crystal	space group	functional	interband ε2 (1 eV)
rhodium tantalum aluminum carbide RhTaAlC	C2/m	ML-r2SCAN	23.5
intermetallic V$_2$Co$_3$Zn$_2$	R-3m	ML-r2SCAN	31.0
intermetallic Sr$_2$Pt$_4$NbAl$_3$	P-4m2	ML-r2SCAN	34.8
MgAl3ZnFe2Ag	Cm	ML-r2SCAN	35.5